Neural-network predictions for known or invented materials (not first-principles results):

With ML-r2SCAN, we obtain for the (0001) surface of Zr2Be2C3 (P63/mmc) a work function of 3.53 eV.

With ML-r2SCAN, we obtain for the (221) surface of Nd3TlC (Pm-3m) a work function of 2.58 eV.

Calculations on the (11-20) surface of Zr4ClN2 (P3m1) with ML-r2SCAN+rVV10 yield a work function of 3.24 eV.

With ML-r2SCAN, we obtain for the Rh<sub>2</sub>W (111) surface (Fm-3m) a work function of 4.88 eV.